Estimated by a model fitted to DFT

Task: estimate the ML-estimated r²SCAN+rVV10 result for a Pt(110) [Fm3̄m]/SrZrO₃(010) [Pnma] junction (remark: this method failed a lab check: work of separation).
Answer: work of separation W_sep 2.11 J/m^2

Task: estimate the ML-estimated r²SCAN+rVV10 result for a RuS₂(100) [Pa3̄]/MgSe(100) [Fm3̄m] junction.
Answer: work of separation W_sep 1.16 J/m^2